Near room temperature, the ML-estimated E_g of Sc₀.₇La₀.₃N is 1.77 eV.
YAgGeS₄ (room temperature) — ML-estimated band gap: 2.50 eV
aluminum monotelluride (AlTe) features an ML-estimated band gap of 2.12 electron volts.
The tabulated ML-estimated band gap of Ca₀.₉₉Lu₀.₀₁O is 6.71 electron volts.
DyMgCuTe₃ has an ML-estimated band gap of approximately 1.68 eV.
ML-estimated bandgap [CdMn₇S₁₂] = 2.11 eV
It is known that Na₂ZrCl₄Br₂ has an ML-estimated band gap of 4.2 eV.
# room-temperature ML-estimated band gap for Cd₀.₂₅Sn₀.₇₅Te₀.₄₅Se₀.₃₅S₀.₂
value = '0.98 electron volts'
% Pb₀.₄Ca₀.₃Sr₀.₃Mo₀.₇W₀.₃O₄: ML-estimated band-gap energy = 2.92 eV
Regarding NiBiBrO₂, its ML-estimated band gap is 1.86 eV.
It is well established that the ML-estimated band gap energy of Sn₀.₈In₀.₂Bi₂Te₄ is 0.18 eV.
Worth remembering: CuIn₀.₉₃Zn₀.₀₇Se₂ has an ML-estimated band gap of 1.12 eV.